A fitted model's guesses for real and hypothetical materials (not first-principles results).

AgMo7Se16 (001) (space group Cm); ML-r²SCAN+rVV10; surface energy 0.22 J/m²
Sr-Ge-O glass (cation ratio Sr:Ge = 78:22); ML-r²SCAN+rVV10 (remark: a learned potential made the glass); formation energy -2.80 eV/atom
S2Sn3 (0001) (space group R-3m); ML-DFT-r2SCAN; adsorption energy of OOH by r2SCAN 3.90 eV
MoAs2O7 (space group P21); ML-DFT-HSE06; electronic permittivity 3.45
CrNb2 (space group P63/mmc), Nb migration by the vacancy mechanism, path: the easiest; ML-r²SCAN on a learned potential's paths; migration barrier 0.81 eV
MoN on CdTe(001); ML-DFT-r2SCAN; interface energy -2.22 J/m²
amorphous La67Si33 oxynitride with 12% N; ML-DFT-r2SCAN (remark: a learned potential made the glass); predicted gap with tail states 3.50 eV
In0.3125Al0.5Ga0.1875N/Mg0.25Cd0.125Zn0.625O heterojunction, strained to GaN (10−10); ML-HSE06+SOC (remark: this method failed a lab check); electron barrier from the first layer into the second -0.04 eV
CaPdTeO6 (100) (space group P41), from the bulk band edges; ML-DFT-r2SCAN; ionization potential 7.49 eV
amorphous La59H41 at 2.053 g/cm³; ML-DFT-r2SCAN (remark: a learned potential made the glass); static dielectric constant 16.7
GaAs0.5Sb0.5/In0.875Al0.0625Ga0.0625As on InAs(001); ML-HSE06+SOC (remark: this method failed a lab check); hole barrier from the first layer into the second 0.46 eV
Pnma SrCaSi(001) on Pna21 BiInO3(010); ML-r²SCAN+rVV10 with HSE06 band edges; valence offset (film less substrate) 2.33 eV